Surrogate-model predictions

monoclinic gallium(III) oxide, defect pair of an interstitial vanadium atom and Se on the O site
functional: surrogate DFT-HSE06
binding energy of the complex (Se_O^× + vanadium_i^× → (Se_O-vanadium_i)^×, > 0 is attractive): 0.24 eV